Estimates for ideal, clean interfaces

ML-predicted r2SCAN+rVV10 predicts that Ta3B2(100) (P4/mbm)/LaRh(010) (Cmcm) has a work of separation of 2.61 J/m².
ML-predicted r2SCAN+rVV10 predicts that SrTl(110) (Pm-3m)/Al(110) (Fm-3m) has a work of separation of 1.74 J/m².
ML-predicted r2SCAN+rVV10 predicts that ScSb(100) (Fm-3m)/Ba2CaWO6(110) (I4/m) (remark: this method failed a lab check: work of separation) has a work of separation of 1.4 J/m².
ML-predicted r2SCAN+rVV10 predicts that Pt2Si(100) (I4/mmm)/TaN(10-10) (P-6m2) has a work of separation of 1.49 J/m².
ML-predicted r2SCAN+rVV10 gives PtSb(10-10) (P63/mmc)/PrMg2(111) (Fd-3m) a work of separation of 2.4 J/m².
ML-predicted r2SCAN+rVV10 predicts that Nb3B4(001) (Immm)/RbSmSe2(10-14) (R-3m) (remark: this method failed a lab check: work of separation) has a work of separation of 1.56 J/m².
ML-predicted r2SCAN+rVV10 predicts that IrGe4(10-10) (P3121)/CoSi2(111) (Fm-3m) has a work of separation of 2.46 J/m².
ML-predicted r2SCAN+rVV10 predicts that MoP(10-10) (P-6m2)/Y2BiO2(101) (I4/mmm) has a work of separation of 1.32 J/m².
ML-predicted r2SCAN+rVV10 predicts that I-4 ZnGa2Te4(001) on Fd-3m ZnAl2O4(100) has a work of separation of 1.24 J/m².
ML-predicted r2SCAN+rVV10 gives P6/mmm BaAg5(0001) on I4/mcm Ta5Ge3(101) a work of separation of 2.25 J/m².
ML-predicted r2SCAN+rVV10 predicts that HfTe2(0001) (P-3m1)/Bi2O2Te(101) (I4/mmm) (remark: this method failed a lab check: work of separation) has a work of separation of 0.33 J/m².
ML-predicted r2SCAN+rVV10 gives Bi4Ge3O12(110) (I-43d)/YAlO3(100) (Pnma) a work of separation of 1.7 J/m².